Machine-learning estimates for possibly hypothetical materials (not first-principles results).

With ML-r2SCAN+D3, we obtain for Sb<sub>9</sub>Ga<sub>2</sub>Se<sub>89</sub> glass (remark: a learned potential made the glass) a predicted bandgap energy with band tails omitted of 1.35 eV.
With ML-r²SCAN, we obtain for Mg<sub>0.35</sub>Ge<sub>0.28</sub>Ta<sub>0.19</sub>Sr<sub>0.18</sub>O<sub>0.782</sub>N<sub>0.522</sub> glass (remark: a learned potential made the glass) a predicted band gap (tail states included) of 2.86 eV.
With ML-HSE, we obtain for Ge<sub>20</sub>Si<sub>11</sub>Ga<sub>8</sub>Se<sub>61</sub> glass (remark: a learned potential made the glass) a predicted bandgap energy with band tails omitted of 2.37 eV.
With ML-r²SCAN, we obtain for 39.8Al<sub>2</sub>O<sub>3</sub>-43.8SiO<sub>2</sub>-16.4Sc<sub>2</sub>O<sub>3</sub> glass (mol%) (remark: a learned potential made the glass) a predicted band gap (tail states included) of 4.29 eV.
Calculations on amorphous Ge19Ga11S59Te11 with ML-r2SCAN+D3 (remark: a learned potential made the glass) yield a predicted bandgap energy with band tails omitted of 1.73 eV.
Calculations on Sb<sub>21</sub>Si<sub>17</sub>Se<sub>39</sub>S<sub>23</sub> glass with ML-r2SCAN+D3 (remark: a learned potential made the glass) yield a predicted bandgap energy with band tails omitted of 2.02 eV.
With ML-HSE, we obtain for Sb<sub>9</sub>As<sub>5</sub>Se<sub>51</sub>S<sub>35</sub> glass (remark: a learned potential made the glass) a predicted bandgap energy with band tails omitted of 2.11 eV.
With ML-HSE, we obtain for Si<sub>0.68</sub>Sc<sub>0.15</sub>Al<sub>0.12</sub>Sr<sub>0.05</sub>O<sub>1.507</sub>N<sub>0.205</sub> glass (remark: a learned potential made the glass) a predicted band gap (tail states included) of 4.81 eV.
With ML-r²SCAN, we obtain for 46.1Al<sub>2</sub>O<sub>3</sub>-16.5Y<sub>2</sub>O<sub>3</sub>-26.1SiO<sub>2</sub>-11.3Ta<sub>2</sub>O<sub>5</sub> glass (mol%) (remark: a learned potential made the glass) a predicted band gap (tail states included) of 4.15 eV.
Calculations on Ge<sub>15</sub>Ga<sub>16</sub>S<sub>69</sub> glass with ML-HSE (remark: a learned potential made the glass) yield a predicted bandgap energy with band tails omitted of 2.70 eV.
Calculations on 64.2SiO<sub>2</sub>-23.5Y<sub>2</sub>O<sub>3</sub>-12.3TiO<sub>2</sub> glass (mol%) with ML-r²SCAN (remark: a learned potential made the glass) yield a predicted band gap (tail states included) of 3.44 eV.
With ML-HSE, we obtain for 44.9Al<sub>2</sub>O<sub>3</sub>-42.5SiO<sub>2</sub>-12.6Y<sub>2</sub>O<sub>3</sub> glass (mol%) (remark: a learned potential made the glass) a predicted band gap (tail states included) of 5.53 eV.
Calculations on C<sub>48</sub>S<sub>52</sub> glass with ML-r2SCAN+D3 (remark: a learned potential made the glass) yield a predicted bandgap energy with band tails omitted of 2.51 eV.
Calculations on Ge<sub>17</sub>Sb<sub>16</sub>S<sub>50</sub>Te<sub>17</sub> glass with ML-HSE (remark: a learned potential made the glass) yield a predicted bandgap energy with band tails omitted of 2.20 eV.
With ML-HSE, we obtain for amorphous Ti63As37 oxynitride with 10% N (remark: a learned potential made the glass) a predicted band gap (tail states included) of 3.40 eV.
With ML-r2SCAN+D3, we obtain for Ge<sub>17</sub>S<sub>61</sub>Te<sub>22</sub> glass (remark: a learned potential made the glass) a predicted bandgap energy with band tails omitted of 1.65 eV.
Calculations on 42.1Al<sub>2</sub>O<sub>3</sub>-33.3Ta<sub>2</sub>O<sub>5</sub>-24.6SiO<sub>2</sub> glass (mol%) with ML-HSE (remark: a learned potential made the glass) yield a predicted band gap (tail states included) of 4.93 eV.
With ML-r2SCAN+D3, we obtain for Si<sub>30</sub>Te<sub>70</sub> glass (remark: a learned potential made the glass) a predicted bandgap energy with band tails omitted of 1.35 eV.
Calculations on amorphous Mg63Al23Si14 oxide with ML-HSE (remark: a learned potential made the glass) yield a predicted band gap (tail states included) of 4.79 eV.
Calculations on 81SiO<sub>2</sub>-19Y<sub>2</sub>O<sub>3</sub> glass (mol%) with ML-r²SCAN (remark: a learned potential made the glass) yield a predicted band gap (tail states included) of 4.73 eV.
With ML-HSE, we obtain for 30.2Al<sub>2</sub>O<sub>3</sub>-45SiO<sub>2</sub>-13.2Ta<sub>2</sub>O<sub>5</sub>-11.6Y<sub>2</sub>O<sub>3</sub> glass (mol%) (remark: a learned potential made the glass) a predicted band gap (tail states included) of 5.24 eV.
Calculations on Si<sub>28</sub>Ge<sub>52</sub>Te<sub>20</sub> glass with ML-HSE (remark: a learned potential made the glass) yield a predicted bandgap energy with band tails omitted of 1.52 eV.
Calculations on Si<sub>63</sub>Te<sub>30</sub>Se<sub>7</sub> glass with ML-r2SCAN+D3 (remark: a learned potential made the glass) yield a predicted bandgap energy with band tails omitted of 1.41 eV.
Calculations on 38.3Al<sub>2</sub>O<sub>3</sub>-43.8SiO<sub>2</sub>-18Sc<sub>2</sub>O<sub>3</sub> glass (mol%) with ML-HSE (remark: a learned potential made the glass) yield a predicted band gap (tail states included) of 5.53 eV.